Properties predicted by machine learning for possibly hypothetical materials (not calculations).

compound  symmetry  functional  result
monoclinic In₅KS₈  Cm, monoclinic  ML-r2SCAN+rVV10  bulk modulus 47.7 GPa
Cu₂CdSiSe₄(010) on PbZrO₃(001)  -  ML-r2SCAN+rVV10 with HSE06 band edges  valence offset (film less substrate) 0.96 eV
interface between CoSi₂ and β-Ga₂O₃(010)  -  ML-r2SCAN  interface energy 1.38 J/m²
PrCuSn  P63/mmc  ML-r2SCAN, from the Fermi surface  mean plasma frequency 2.49 eV